Crystal	Method	Remark	Estimated Tauc gap [eV]
amorphous Ni55Bi45 oxynitride with 53% N	ML-r2SCAN with HSE06's shift	a learned potential made the glass; this method failed a lab check	2.21
amorphous Al92Sr8 oxynitride with 93% N	ML-r2SCAN with HSE06's shift	a learned potential made the glass; this method failed a lab check	3.66
a-Hf₀.₇₅Al₀.₂₁Nb₀.₀₄O₀.₂₇N₁.₀₉	ML-r2SCAN with HSE06's shift	a learned potential made the glass; this method failed a lab check	2.92
a-Ga₃₃Si₂₈Ge₂₃Te₁₆	ML-r2SCAN with HSE06's shift	a learned potential made the glass; this method failed a lab check	0.75
a-Nb₂O₅-TiO₂-Ta₂O₅-BaO (molar ratio 55.5:26.9:12.6:5)	ML-r2SCAN with HSE06's shift	a learned potential made the glass; this method failed a lab check	4.17
a-S₄₄P₂₃Te₁₈Sb₁₅	ML-r2SCAN with HSE06's shift	a learned potential made the glass; this method failed a lab check	1.27
a-Al₂O₃-PbO-ZrO₂-Ta₂O₅ (molar ratio 45.5:28.8:19.7:6.1)	ML-r2SCAN with HSE06's shift	a learned potential made the glass; this method failed a lab check	4.33
a-Te₅₅S₃₄Ge₇Si₄	ML-r2SCAN with HSE06's shift	a learned potential made the glass; this method failed a lab check	0.72
amorphous Si36Ge27Sr25B12 oxide	ML-r2SCAN with HSE06's shift	a learned potential made the glass; this method failed a lab check	5.40
amorphous As33Y38Se29	ML-r2SCAN with HSE06's shift	a learned potential made the glass; this method failed a lab check	1.98
a-Se₃₃As₃₁Te₂₁Si₁₅	ML-r2SCAN with HSE06's shift	a learned potential made the glass; this method failed a lab check	1.27
amorphous Al47In41As9Si3 oxide	ML-r2SCAN with HSE06's shift	a learned potential made the glass; this method failed a lab check	3.36
a-TeO₂-ZnO (molar ratio 52:48)	ML-r2SCAN with HSE06's shift	a learned potential made the glass; this method failed a lab check	3.68
a-Bi₂O₃-ZnO (molar ratio 83.5:16.5)	ML-r2SCAN with HSE06's shift	a learned potential made the glass; this method failed a lab check	2.94
amorphous Ti56Te34Bi5Nb5 oxide	ML-r2SCAN with HSE06's shift	a learned potential made the glass; this method failed a lab check	3.68
a-Se₅₅Ge₃₅Sb₁₀	ML-r2SCAN with HSE06's shift	a learned potential made the glass; this method failed a lab check	1.10
a-HfO₂-TeO₂-ZrO₂-Ga₂O₃ (molar ratio 64.9:19.9:10.5:4.7)	ML-r2SCAN with HSE06's shift	a learned potential made the glass; this method failed a lab check	4.30
a-S₅₂Ge₂₄As₁₂Te₁₂	ML-r2SCAN with HSE06's shift	a learned potential made the glass; this method failed a lab check	1.60
a-Ge₃₇In₃₂Se₃₁	ML-r2SCAN with HSE06's shift	a learned potential made the glass; this method failed a lab check	0.34
a-Hf₀.₇₈Lu₀.₁₂Al₀.₁O₁.₇N₀.₁₃	ML-r2SCAN with HSE06's shift	a learned potential made the glass; this method failed a lab check	4.59
Ta₈₇Al₁₃ metallic glass	ML-r2SCAN with HSE06's shift	a learned potential made the glass; this method failed a lab check	2.83
a-ZrO₂-P₂O₅-La₂O₃ (molar ratio 74.2:19.5:6.3)	ML-r2SCAN with HSE06's shift	a learned potential made the glass; this method failed a lab check	5.45
a-As₅₃Se₂₈Si₁₉	ML-r2SCAN with HSE06's shift	a learned potential made the glass; this method failed a lab check	1.40
a-ZrO₂-Al₂O₃-Na₂O (molar ratio 56.1:26.6:17.3)	ML-r2SCAN with HSE06's shift	a learned potential made the glass; this method failed a lab check	5.48